Rough figures, taken from calculations and perturbed at random

## monoclinic HfO2, N_O-Ta_Hf pair
approximate HSE06 results
position of the -1/-2 level above the VBM: 5 eV